Approximate values from a learned model for known or invented materials:

With ML-r2SCAN+rVV10 with HSE06 band edges, we obtain for Si on the Al site in GaAlSe$_3$ (gallium aluminum selenide) (C2/m, No. 12) (at the allowed chemical potentials that minimize its formation energy) (remark: further charges may be stable) a formation energy for E$_F$ in the middle of the band gap of 0.68 eV. Calculations on a Ni_Zr center in ZrY2GeSe6 (C2/m, no. 12) (at the defect's most favorable μ limit) with ML-r2SCAN+rVV10 with HSE06 band edges (remark: further charges may be stable) yield a formation energy for E$_F$ in the middle of the band gap of 1.03 eV. With ML-r2SCAN with HSE06 band edges, we obtain for interstitial Te in Cs2Mn3Si2Te10 (R3) (in the growth that favours it most) (remark: further charges may be stable) a formation energy for E$_F$ in the middle of the band gap of 0.98 eV. Calculations on Ag on Ba's site in BaO2 (I4/mmm) with an ML model of the study of a defect (r2SCAN, against HSE06's band edges, with one trapped carrier's self-interaction removed) (remark: further charges may be stable) yield a defect formation energy at mid-gap under the most favorable growth conditions of 1.94 eV. With ML-r2SCAN with HSE06 band edges, we obtain for a vacancy on the Hf sublattice in CaHf$_2$O$_5$ (calcium hafnium oxide) (Pbam, No. 55) (at the allowed chemical potentials that minimize its formation energy) (remark: further charges may be stable) a formation energy for E$_F$ in the middle of the band gap of 2.05 eV. With ML-r2SCAN with HSE06 band edges, we obtain for Sn on Bi's site in BiCuPdSe3 (P212121) (in the growth that favours it most) (remark: further charges may be stable) a formation energy for E$_F$ in the middle of the band gap of 0.45 eV. Calculations on As on Te's site in Ga2Te5 (Cmc21) (in the growth that favours it most) with ML-r2SCAN+rVV10 with HSE06 band edges (remark: further charges may be stable) yield a formation energy for E$_F$ in the middle of the band gap of 0.37 eV. With ML-r2SCAN+rVV10 with HSE06 band edges, we obtain for Ga on the Ge site in Cu$_2$ZnGeTe$_4$ (I-4, No. 82) (at the allowed chemical potentials that minimize its formation energy) (remark: further charges may be stable) a formation energy for E$_F$ in the middle of the band gap of 0.02 eV. Calculations on Bi on the Te site in SnTe$_2$ (tin telluride) (I-42d, No. 122) with an ML model of the study of a defect (r2SCAN+rVV10, against HSE06's band edges) (remark: further charges may be stable) yield a defect formation energy at mid-gap under the most favorable growth conditions of 0.97 eV. Calculations on Sc at an interstitial site in Zn$_2$SeS (P3m1, No. 156) (at the allowed chemical potentials that minimize its formation energy) with ML-r2SCAN with HSE06 band edges (remark: further charges may be stable) yield a formation energy for E$_F$ in the middle of the band gap of 2.06 eV. With ML-r2SCAN+rVV10 with HSE06 band edges, we obtain for Bi vacancy in GeBi4Te7 (P-3m1) (in the growth that favours it most) (remark: further charges may be stable) a formation energy for E$_F$ in the middle of the band gap of 0.36 eV. With ML-r2SCAN with HSE06 band edges, we obtain for Ni on the Zn site in ZnGa$_4$As$_4$S (R3m, No. 160) (at the allowed chemical potentials that minimize its formation energy) (remark: further charges may be stable) a formation energy for E$_F$ in the middle of the band gap of 0.56 eV.